Surrogate-model predictions

VSi-terminated A15-structured V3Si(001) with an Ir(001) overlayer by estimated r2SCAN+rVV10 (remark: this method has passed no lab check, and failed one on pairs that react) -> work of interfacial separation per unit area 6.14 J m-2
Se(10-10) [P3121] deposited on AlF3(0001) [R-3c] by estimated r2SCAN+rVV10 -> interface separation energy 0.21 J m-2
BaAg5(0001) [P6/mmm] deposited on Ac(111) [Fm-3m] by estimated r2SCAN+rVV10 -> interface separation energy 1.84 J m-2
TiN(100) [Fm-3m] deposited on HoHg(110) [Pm-3m] by estimated r2SCAN+rVV10 -> interface separation energy 1.82 J m-2
monazite-structured LaPO4(001) with a Ru(0001) overlayer by estimated r2SCAN+rVV10 (remark: this method failed a lab check: a work of adhesion's change between two substrates) -> work of interfacial separation per unit area 0.96 J m-2
Pt3Sn(111) on HfN(001) (rock salt structure) by estimated r2SCAN+rVV10 (remark: this method has passed no lab check, and failed one on pairs that react) -> work of interfacial separation per unit area 3.41 J m-2
NaF(100) [Fm-3m] deposited on In2Ge2O7(010) [C2/m] by estimated r2SCAN+rVV10 -> interface separation energy 0.79 J m-2
NiAl(110) [Pm-3m] deposited on SrPd2(110) [Fd-3m] by estimated r2SCAN+rVV10 -> interface separation energy 2.73 J m-2
TiAl(101) on Ca-ended CaTiO3(010) (orthorhombic perovskite structure) by estimated r2SCAN+rVV10 (remark: this method failed a lab check: a work of adhesion's change between two substrates) -> work of interfacial separation per unit area 1.11 J m-2
LuPd(100) [Pm-3m] deposited on Ba3In2O6(001) [I4/mmm] by estimated r2SCAN+rVV10 (remark: this method failed a lab check: work of separation) -> interface separation energy 1.77 J m-2
Ta2AlC(0001) [P63/mmc] deposited on MnTe(0001) [P63/mmc] by estimated r2SCAN+rVV10 (remark: this method failed a lab check: work of separation) -> interface separation energy 2.21 J m-2
MnP-structured NiSi(210) with a Pt3Sn(111) overlayer by estimated r2SCAN+rVV10 (remark: this method has passed no lab check, and failed one on pairs that react) -> work of interfacial separation per unit area 3.15 J m-2
P63/mmc Ta2AlC(0001) on Cmcm ScSi(001) by estimated r2SCAN+rVV10 -> interface separation energy 3.69 J m-2
Cu(111) [Fm-3m] deposited on Mg2Sn(111) [Fm-3m] by estimated r2SCAN+rVV10 (remark: this method failed a lab check: work of separation) -> interface separation energy 1.6 J m-2
CdSnAs2(100) [I-42d] deposited on LiBr(100) [Fm-3m] by estimated r2SCAN+rVV10 -> interface separation energy 0.19 J m-2
R-3m B(01-12) on P63mc AlN(10-10) by estimated r2SCAN+rVV10 -> interface separation energy 2.84 J m-2
TiSi2(001) (C49 type) with a Nb(110) overlayer by estimated r2SCAN+rVV10 (remark: this method has passed no lab check, and failed one on pairs that react) -> work of interfacial separation per unit area 4.22 J m-2
Ti2O3(11-20) [R-3c] deposited on SrGa4(101) [I4/mmm] by estimated r2SCAN+rVV10 -> interface separation energy 1.05 J m-2
Pt6Si5(001) [P21/m] deposited on Pr2O2Se(0001) [P-3m1] by estimated r2SCAN+rVV10 (remark: this method failed a lab check: work of separation) -> interface separation energy 1.55 J m-2
Pt2Si3(0001) [P63/mmc] deposited on V5Si3(100) [I4/mcm] by estimated r2SCAN+rVV10 -> interface separation energy 4.27 J m-2
bismite-structured Bi2O3(010) with a CuAu(101) overlayer by estimated r2SCAN+rVV10 (remark: this method failed a lab check: a work of adhesion's change between two substrates) -> work of interfacial separation per unit area 0.71 J m-2
Fddd TiGe2(010) on P63/mmc BN(0001) by estimated r2SCAN+rVV10 (remark: this method failed a lab check: work of separation) -> interface separation energy 0.36 J m-2
Zr3AlN(001) [Cmcm] deposited on AuSn4(001) [Ccce] by estimated r2SCAN+rVV10 -> interface separation energy 2.11 J m-2
lithiophosphate-structured Li3PO4(010) with a NiAl(110) overlayer by estimated r2SCAN+rVV10 (remark: this method failed a lab check: a work of adhesion's change between two substrates) -> work of interfacial separation per unit area 0.58 J m-2
VN(100) [Fm-3m] deposited on BaPbO3(121) [Imma] by estimated r2SCAN+rVV10 (remark: this method failed a lab check: work of separation) -> interface separation energy 3.07 J m-2
P63mc GaN(0001)A on R-3 MgPSe3(0001) by estimated r2SCAN+rVV10 -> interface separation energy 1.14 J m-2
P-6m2 MoP(0001) on P42/mnm CrO2(110) by estimated r2SCAN+rVV10 -> interface separation energy 3.41 J m-2
Pm-3m Ni3Ge(111) on Pm-3m LaPd3(111) by estimated r2SCAN+rVV10 -> interface separation energy 2.93 J m-2
Na3P(10-10) [P63/mmc] deposited on ZrSe2(0001) [P-3m1] by estimated r2SCAN+rVV10 -> interface separation energy 0.52 J m-2
Ir(111) [Fm-3m] deposited on Ca4P2O(110) [I4/mmm] by estimated r2SCAN+rVV10 (remark: this method failed a lab check: work of separation) -> interface separation energy 1.44 J m-2
LaZn5(11-21) [P6/mmm] deposited on Mo2C(111) [Pbcn] by estimated r2SCAN+rVV10 -> interface separation energy 3.34 J m-2
Pm-3m BaSnO3(100) on P42/ncm AuBr(001) by estimated r2SCAN+rVV10 -> interface separation energy 0.38 J m-2